ML estimates for known or invented materials (not first-principles results)

ML-r2SCAN+rVV10 predicts that rhombohedral GaBiO3 (R-3) (at 300 K) has an isotopically pure lattice thermal conductivity of 8 W/(m K).
ML-r2SCAN+rVV10 with HSE06 band edges predicts that the In(101)–GeSe monolayer interface (remark: this method failed a lab check) has an electron barrier of 0.7 eV.
ML-r2SCAN meta-GGA predicts that orthorhombic ScFe3Bi4 (Pnma) (remark: without LO-TO splitting) has a top optical phonon of 236 cm-1.
ML-HSE06 on a learned potential's paths predicts that Cd diffusion via vacancies in cubic Tb2CdS4 (Fd-3m) (ion charge: 1, path: the easiest) has a migration barrier of 1.0 eV.
ML-r2SCAN meta-GGA gives a (112) slab of tetragonal Ca2Pt3GeSi4 (P-4m2) a surface energy of 1.0 J/m2.
an ML model of the study of a defect (r2SCAN, against HSE06's band edges) gives the N interstitial in zinc-blende magnesium sulfide (remark: further charges may be stable) a defect's formation energy in mid-gap, under the growth that favours it of 4.1 eV.
ML-r2SCAN meta-GGA predicts that orthorhombic Sc6Rh5Al (Immm) has an energy of formation of -0.9 eV/atom.
ML-r2SCAN meta-GGA gives Ir alloyed with Hg (T = 400 K) a free energy of segregation to grain boundaries of -1.0 eV.
ML-r2SCAN+rVV10 predicts that tetragonal PdCu6Ag (P4/mmm) has a bulk modulus of 163 GPa.
ML-r2SCAN meta-GGA predicts that tetragonal Sc2TaMn5B2 (P4/mbm) has an estimated band gap of 0.0 eV.
ML-r2SCAN+U predicts that monoclinic NiWTeO6 (C2) has a bulk modulus of 79 GPa.
ML-r2SCAN meta-GGA predicts that orthorhombic HgTeSe (Fdd2) has a hole mass of 0.7 m_e.